Predictions of a model fitted to DFT (not first-principles results):

Formula	Space group	Case	Method	Remark	Result
SrP₄	P2₁/c, #14	-	ML-r²SCAN+rVV10	-	hole mass 0.6 m_e
Er₂O₂(CN₂)	C2/m, #12	-	ML-DFT-r2SCAN	-	static dielectric constant 11
Cs₂CaYbSb₂	P-4m2, #115	(112)-oriented surface	ML-r²SCAN+rVV10	-	ionization energy 2.0 eV
Zn₂MnSiO₄(OH)₂	P2₁, #4	-	ML-r²SCAN+U	without LO-TO splitting	highest zone-center phonon 3444 cm⁻¹
GaN with an Y₀.₈Si₀.₂O₁.₁₆N₀.₂₉ overlayer	-	-	ML-r²SCAN with hybrid band edges	a learned potential made the glass; this method failed a lab check	electron barrier 1.6 eV
amorphous Ta58Al42 oxide	-	-	ML-r²SCAN+rVV10	a learned potential made the glass	density 6.2 g/cm³
Y₃Mg₃Ga₈	Immm, #71	(112)-oriented surface	ML-DFT-r2SCAN	-	surface energy 1.0 J/m²
a-Si₂₁.₇Ti₁₁.₇O₆₆.₇	-	-	ML-DFT-r2SCAN	a learned potential made the glass	static dielectric constant 6.8
Li (110)–ZrC (001) interface	-	-	ML-r²SCAN+rVV10	this method failed a lab check	work of separation 1.6 J/m²
a-Hf–Si–O–N (20.7 at.% Hf, 15 at.% Si, 50.2 at.% O and 14.1 at.% N)	-	-	ML-r²SCAN+rVV10	a learned potential made the glass	formation energy -2.9 eV/atom
Sr₉Bi₂Te₆	P-4m2, #115	-	ML-r²SCAN+rVV10	-	bulk modulus 32 GPa
ZnGa₂S₄ (zinc thiogallate)	I-4, #82	Si_Ga defect, in the growth regime where the defect forms most readily	ML-r²SCAN with HSE06 band edges	further charges may be stable	formation energy with Fermi level in mid gap 0.2 eV
a-Si–Al–Sc–O–N (27.5 at.% Si, 10.1 at.% Al, 1.2 at.% Sc, 39.8 at.% O and 21.4 at.% N)	-	-	an ML model of a learned potential	-	density 2.7 g/cm³
Sc3Ge3N	P-3m1	-	ML-DFT-r2SCAN	-	estimated band gap 0.0 eV
Ca₂N₃	I-43d, #220	-	ML-DFT-r2SCAN	-	bulk modulus 68 GPa
amorphous Ge36S38Te26	-	-	ML-DFT-r2SCAN	a learned potential made the glass	static dielectric constant 13
ScZrZnIn₃Al₁₀	P4mm, #99	-	ML-DFT-r2SCAN	-	bulk modulus 83 GPa
Hf (0001)–MgO (001) interface	-	-	ML-r²SCAN+rVV10 with HSE06 band edges	-	electron barrier 2.4 eV
Si (111) with an ErZn₁₂ overlayer	-	-	ML-r²SCAN with HSE06 band edges	this method failed a lab check; 4f levels left out	electron barrier 0.5 eV
MoSe₂ monolayer contacted by VS₂	-	-	ML-r²SCAN+rVV10	-	unrelaxed work of separation 0.4 J/m²
Na2SnI4	Cmmm	-	ML-r²SCAN+rVV10	-	electron effective mass 0.5 electron masses
a-Si–Y–Sr–Ti–O (19.9 at.% Si, 9.4 at.% Y, 4 at.% Sr, 2.9 at.% Ti and 63.8 at.% O)	-	-	ML-DFT-r2SCAN	a learned potential made the glass	formation energy -3.2 eV/atom
SrAl₂Se₂S₂	Cccm, #66	(011)-oriented surface	ML-r²SCAN+rVV10	-	ionization energy 6.6 eV
In₂Sn₂O₅	P-3m1, #164	(01-11)-oriented surface	ML-r²SCAN+rVV10	-	work function 4.4 eV
Li₂SiSe₂S	Cmc2₁, #36	(010)-oriented surface	ML-DFT-r2SCAN	-	ionization energy 6.0 eV
Ag3PS4	P-43n	(111) surface, from the bulk band edges	ML-DFT-HSE06	-	ionization energy 6.0 eV
Sc₆Al₂O	Fm-3m, #225	(100)-oriented surface	ML-RPBE	-	adsorption energy of N by RPBE -3.5 eV
Ni₃Ta₇O₁₉	P6₃/m, #176	-	ML-DFT-r2SCAN	-	static dielectric constant 39
LaInSb₂	Pnma, #62	(111)-oriented surface	ML-DFT-r2SCAN	-	surface energy 0.6 J/m²
Rh₂Al₅	P6₃/mmc, #194	-	ML-DFT-r2SCAN	-	plasma frequency 2.6 eV
CaHfO3/K0.5Ag0.5SbO3 on NdGaO3(001)	-	-	an ML model of a dielectric-dependent hybrid + spin-orbit coupling	this method failed a lab check	hole barrier from the first layer into the second -0.7 eV
LaPO₄ (lanthanum phosphate)	P2₁3, #198	(100)-oriented surface	ML-DFT-r2SCAN	-	ionization energy 7.0 eV